Estimates for ideal, clean interfaces

crystal & functional & separation work [J/m^2] \\
\hline
hexagonal Ta$_{2}$AlC(0001) on hexagonal Mo$_{2}$GaC(0001) & estimated r²SCAN+rVV10 & 6.8 \\
Fm-3m Al(111) on P63/mmc Zr2InN(0001) & estimated r²SCAN+rVV10 & 3.5 \\